P4132 Ta3Al2C(100) on R-3c AlF3(0001), fit 3
functional: ML-r2SCAN+rVV10
remark: this method failed a lab check
ideal work of separation: 1.55 J/m2

tetragonal Ba2ZrO4(001) covered by orthorhombic SrZrO3(101), fit 2
functional: ML-r2SCAN+rVV10
remark: this method failed a lab check
ideal work of separation: 2.58 J/m2

β-TeO3(01-12) covered by orthorhombic Y3Ge5(001)
functional: ML-r2SCAN+rVV10
remark: this method failed a lab check
ideal work of separation: 5.30 J/m2

tetragonal CuMnAs(001) covered by tetragonal Sn(110)
functional: ML-r2SCAN+rVV10
remark: this method failed a lab check
ideal work of separation: 2.30 J/m2

tetragonal Zr3GeO8(001) covered by hexagonal Sc5Ge3(0001)
functional: ML-r2SCAN+rVV10
remark: this method failed a lab check
ideal work of separation: 2.51 J/m2

Pm-3m SrTiO3(100) on C2/c BiVO4(11-1), fit 2
functional: ML-r2SCAN+rVV10
remark: this method failed a lab check
ideal work of separation: 1.02 J/m2

bcc W(100) covered by tetragonal Sn(110)
functional: ML-r2SCAN+rVV10
remark: this method failed a lab check
ideal work of separation: 3.56 J/m2

orthorhombic AlGaN2(010) [wurtzite (10-10)] covered by cubic RuS2(100), fit 3
functional: ML-r2SCAN+rVV10
remark: this method failed a lab check
ideal work of separation: 1.49 J/m2

P63/mmc MoSe2(0001) on P4/nmm BaHBr(001)
functional: ML-r2SCAN+rVV10
remark: this method failed a lab check
ideal work of separation: 0.23 J/m2

orthorhombic CsCuO(110) covered by sulvanite-type Cu3VSe4(110)
functional: ML-r2SCAN+rVV10
remark: this method failed a lab check
ideal work of separation: 0.67 J/m2

cubic PbSe(110) covered by rhombohedral LaCuO3(11-20)
functional: ML-r2SCAN+rVV10
remark: this method failed a lab check
ideal work of separation: 1.16 J/m2

rhombohedral YOF(0001) covered by cubic NaBr(100)
functional: ML-r2SCAN+rVV10
remark: this method failed a lab check
ideal work of separation: 0.29 J/m2

Cmcm YSi(001) on I-42d CuBSe2(101)
functional: ML-r2SCAN+rVV10
remark: this method failed a lab check
ideal work of separation: 1.62 J/m2

rhombohedral GeSb2Te4(0001) covered by hexagonal Dy(10-10)
functional: ML-r2SCAN+rVV10
remark: this method failed a lab check
ideal work of separation: 2.22 J/m2

Fm-3m Ag(111) on I41/amd TaBO4(100), fit 2
functional: ML-r2SCAN+rVV10
remark: this method failed a lab check
ideal work of separation: 0.68 J/m2

orthorhombic BaSiO3(001) covered by rock-salt ThP(100)
functional: ML-r2SCAN+rVV10
remark: this method failed a lab check
ideal work of separation: 0.70 J/m2

P63/mmc Ru(10-11) on Pmmn CuTe(001)
functional: ML-r2SCAN+rVV10
remark: this method failed a lab check
ideal work of separation: 1.89 J/m2

rhombohedral RbDyS2(10-11) covered by cubic CdTe(100), fit 3
functional: ML-r2SCAN+rVV10
remark: this method failed a lab check
ideal work of separation: 0.47 J/m2

cubic Co2MnSi(110) covered by fcc Ag(111)
functional: ML-r2SCAN+rVV10
remark: this method failed a lab check
ideal work of separation: 2.64 J/m2

monoclinic MgV2O6(001) covered by cubic TaC(100)
functional: ML-r2SCAN+rVV10
remark: this method failed a lab check
ideal work of separation: 1.21 J/m2

monoclinic Ga2O3(100) covered by rock-salt LiF(100)
functional: ML-r2SCAN+rVV10
remark: this method failed a lab check
ideal work of separation: 0.74 J/m2

trigonal La2O2S(01-11) covered by fcc Au(110)
functional: ML-r2SCAN+rVV10
remark: this method failed a lab check
ideal work of separation: 1.02 J/m2

trigonal CaMg2Bi2(10-11) covered by hexagonal WN(10-10)
functional: ML-r2SCAN+rVV10
remark: this method failed a lab check
ideal work of separation: 0.72 J/m2

CsCl-type HoHg(110) covered by body-centered tetragonal In(101)
functional: ML-r2SCAN+rVV10
remark: this method failed a lab check
ideal work of separation: 1.74 J/m2